Predictions of a model fitted to DFT for materials that may not exist (not calculations):

ErAl7BiSb7Se24 (C2/m); ML-r²SCAN+rVV10 and r²SCAN; m* (hole polaron): 1.42 m0
MgPtSr2P2 (P-6m2); ML-r2SCAN; second-order elastic constant C44: 37.9 GPa
Co7O12As2 (Cmcm); ML-r²SCAN+U; energy change from FM to the most stable non-FM ordering: -21 meV per magnetic atom
InNiK2F7 (P3); ML-r²SCAN+U; density of states effective mass for electrons: 0.60 m0